Approximate values: calculated results with some random noise added.

With approximate r2SCAN meta-GGA, the lowest energy found relative to the nearest-neighbour configuration for defects 5.67 Å apart in charge state 0 for the Si-Zn pair (SiGa–ZnGa) in gallium arsenide is -0.14 eV.
When a vacancy of O next to a vacancy of Ti in rutile TiO2 (P42/mnm) (remark: sensitive to the host's soft mode) is treated with approximate r2SCAN meta-GGA, the lowest energy found relative to the nearest-neighbour configuration for defects 3.49 Å apart in charge state -2 is 1.49 eV.
For Si on Ga's site next to Te on As's site in zinc-blende GaAs (F-43m), we find the approximate r2SCAN meta-GGA lowest energy found relative to the nearest-neighbour configuration for defects 4.7 Å apart in charge state +2 to be about 0.0 eV.
The entry for Ga on Si's site next to Se on Si's site in diamond cubic Si (Fd-3m) records the approximate r2SCAN meta-GGA lowest energy found relative to the nearest-neighbour configuration for defects 4.52 Å apart in charge state +1 as about 0.80 eV.
Going by approximate r2SCAN meta-GGA, the lowest energy found relative to the nearest-neighbour configuration for defects 4.54 Å apart in charge state -2 for the Sr-Ti pair (SrHf–TiHf) in monoclinic hafnium oxide should be 0.41 eV.
The approximate r2SCAN meta-GGA data give the lowest energy found relative to the nearest-neighbour configuration for defects 4.5 Å apart in charge state -2 for the Ca-Cd pair (CaGa–CdGa) in gallium nitride as about -0.21 eV.
Based on approximate r2SCAN meta-GGA, the lowest energy found relative to the nearest-neighbour configuration for defects 4.5 Å apart in charge state 0 for the Ge-Mg pair (GeGa–MgGa) in gallium nitride is estimated at 0.56 eV.
Using approximate r2SCAN meta-GGA, we find that the lowest energy found relative to the nearest-neighbour configuration for defects 4.52 Å apart in charge state +1 for the As-vacancy pair (AsSi–VSi) in silicon is 0.7 eV.
As for the Hf-Zr pair (HfIn–ZrIn) in bixbyite indium oxide, the lowest energy found relative to the nearest-neighbour configuration for defects 5.08 Å apart in charge state +2 with approximate r2SCAN meta-GGA comes out at 0.04 eV.
For a system consisting of the Mg-O pair (MgGa–ON) in gallium nitride, the approximate r2SCAN meta-GGA lowest energy found relative to the nearest-neighbour configuration for defects 3.23 Å apart in charge state 0 is about 0.39 eV.
Our approximate r2SCAN meta-GGA estimate of the lowest energy found relative to the nearest-neighbour configuration for defects 3.23 Å apart in charge state 0 for the vacancy-vacancy pair (VGa–VN) in gallium nitride is about 1.56 eV.
For the N-Zr pair (NO–ZrLa) in A-lanthanum oxide, approximate r2SCAN meta-GGA gives the lowest energy found relative to the nearest-neighbour configuration for defects 3.68 Å apart in charge state 0 as 0.4 eV.
If approximate r2SCAN meta-GGA is used for a vacancy of O next to a vacancy of O in bixbyite In2O3 (Ia-3), the resulting lowest energy found relative to the nearest-neighbour configuration for defects 4.13 Å apart in charge state +4 is about 0.13 eV.
